Machine-learning estimates, not calculations

According to surrogate HSE06, a complex of P at a Zn site and substitutional Si on the Ga sublattice in InGaZnO4 (space group P2/m) (an ordered alloy) has a complex binding energy with E_F at the conduction band's bottom of -0.11 eV.
According to ML-predicted HSE06, an extra, interstitial Be atom beside Sr in place of one Hf atom in baddeleyite-type HfO2 has a binding energy with the Fermi level at mid-gap of 1.34 eV.
According to surrogate HSE06, the Be_Al-C_O complex in sapphire (Al2O3) has a charge-conserving binding energy for Be_Al(-1) + C_O(0) → Be_Al–C_O(-1) of 0.27 eV.
According to estimated HSE06, Sn on the Ga site paired with a Ga_i interstitial in β-Ga2O3 has an energy gain upon Sn_Ga(+1) + Ga_i(+3) → Sn_Ga–Ga_i(+4) of -1.18 eV.
According to ML-HSE06, In occupying one Zr site directly beside Ge on the Zr sublattice in monoclinic ZrO2 has a binding energy of the neutral pair of 0.47 eV.
According to estimated HSE06, one N atom in place of a host O atom and an extra N atom between lattice sites side by side in α-quartz SiO2 has a binding energy for all-neutral constituents of 2.66 eV.
At the surrogate HSE06 level, Sn on Al's site next to W on Al's site in zinc-blende AlAs shows a complex binding energy for total charge +1 of 0.09 eV.
At the ML-HSE06 level, Be on Si's site next to Sb on Si's site in 4H-SiC (space group P63mc) shows a binding energy (positive if they attract) (Be_Si(-1) + Sb_Si(+1) → Be_Si–Sb_Si(0)) of 0.61 eV.
According to ML-estimated HSE06, the Ge_Si-Sn_Si pair in beta-Si3N4 (space group P63/m) has a binding energy with the Fermi level at mid-gap of -0.09 eV.
At the estimated HSE06 level, a complex of a Pt atom occupying a Si site and a F_i interstitial in SiGe, ordered as zinc blende (the real alloy is random) shows a Fermi-level-dependent binding energy at mid-gap of 0.48 eV.
According to surrogate HSE06, the O_N-Cl_i pair in wurtzite GaN has a complex binding energy, O_N(+1) + Cl_i(+1) → O_N–Cl_i(+2) of -0.39 eV.
At the estimated HSE06 level, As on Zr's site next to O on Hf's site in HfZrO4 (space group Pc) (an ordered alloy) shows a binding energy for all-neutral constituents of 1.47 eV.
At the ML-HSE06 level, a complex of a Ni atom at an interstitial site and an extra, interstitial O atom in diamond cubic Si (space group Fd-3m) shows a binding energy (attraction positive) for Ni_i(0) + O_i(0) → Ni_i–O_i(0) of 0.36 eV.
According to surrogate HSE06, the Mo_In-Fe_i pair in bixbyite In2O3 has a binding energy for Mo_In(+3) + Fe_i(+2) → Mo_In–Fe_i(+5) of -1.93 eV.
At the ML-HSE06 level, a nearest-neighbor pair of a V_Zn vacancy and cadmium in place of one zinc atom in wurtzite ZnO (space group P63mc) shows a binding energy for E_F pinned at the conduction band's bottom of 0.1 eV.
At the estimated HSE06 level, Zn on Mg's site next to a vacancy of O in MgO (space group Fm-3m) shows a binding energy with the Fermi level at the valence band's top of -0.57 eV.
At the ML-estimated HSE06 level, the F_i defect immediately neighbouring Sr on the C sublattice in cubic diamond (C) shows an energy released by the reaction Sr_C(-2) + F_i(-1) → Sr_C–F_i(-3) of -0.54 eV.
At the ML-predicted HSE06 level, the Ba_Ga-Zr_Ga pair in zinc-blende GaAs shows a binding energy for E_F pinned at the conduction band's bottom of 0.34 eV.
At the ML-estimated HSE06 level, the first-neighbour pair formed by substitutional Ag on the Hf site and C on the O sublattice in hafnon, HfSiO4 shows a binding energy (positive if they attract) (Ag_Hf(-3) + C_O(0) → Ag_Hf–C_O(-3)) of 0.57 eV.
At the surrogate HSE06 level, the V_N-Cu_i pair in BN (space group F-43m) shows a binding energy of the neutral pair of 5.19 eV.
According to ML-HSE06, Cl on Se's site next to Sc on Zn's site in zinc-blende ZnSe has a binding energy (positive if they attract) (Cl_Se(+1) + Sc_Zn(+1) + 2 e⁻ → Cl_Se–Sc_Zn(0)) of 0.08 eV.
At the estimated HSE06 level, P on Ge's site next to S on O's site in rutile GeO2 shows a binding energy (positive if they attract) (Fermi level at the conduction band's bottom) of 0.64 eV.